In place of calculations or measurements, all entries below give a machine-learned model's estimate of what the named method would yield. Some random noise has been added.

Here the total binding energy (fully separated minus clustered, neutral charge states throughout) for a single MgZn2V defect in germanium is given by ML-HSE06 as about 3.3 eV.
The ML-HSE06 trapping energy (energy released when the neutral cluster binds one more neutral interstitial) for germanium containing an extra Hf atom between lattice sites attached to the vacancy-dopant cluster BiV is about 3.1 eV.
For a complex of an empty Ge lattice site and Cd at a site normally held by Si at nearest-neighbour separation in SiGe, ordered as zinc blende (the real alloy is random), the ML-HSE06 complex binding energy (sum of the two neutral formation energies minus that of the neutral pair) is about 1.9 eV.
Property: binding energy (separated minus paired, all defects neutral); system: an extra Ni atom between lattice sites paired with an interstitial Cu atom at nearest-neighbour distance in Si (Fd-3m); ML-HSE06 value: 0.37 eV.
As for the nearest-neighbour pair of Cu occupying one Si site and Mg substituting for Si in SiGe (F-43m), the defect-pair binding energy (all species neutral, positive for attraction) with ML-HSE06 comes out at 0.6 eV.
We report the ML-HSE06 pair binding strength (energy by which the neutral pair lies below its separate neutral constituents) for germanium with La substituting for Ge sitting right next to an interstitial F atom as 1.9 eV.
Within the ML-HSE06 approximation, the defect-defect binding energy for the 1NN complex of Cd substituting for Si with a single vanadium interstitial in Si (Fd-3m) (remark: all defects neutral) takes the value about 2.1 eV.
The predicted neutral-pair binding energy for the vanadium interstitial paired with the Fe interstitial at nearest-neighbour distance in SiGe (F-43m), using ML-HSE06, is about 1.4 eV.
